Rough figures, taken from calculations and perturbed at random

approximate DFT-HSE06 run on m-HfO2, La–Mg complex (La(Hf)–Mg(Hf)) (remark: the host may rearrange around La_Hf–Mg_Hf(-1)) finished: transition level above valence band (-1/-3) = 1.58 eV
approximate DFT-HSE06 run on beta-Ga2O3 in C2/m, Be–Li complex (Be(Ga)–Li(Ga)) finished: binding energy (positive if they attract) (between neutral defects) = 0.76 eV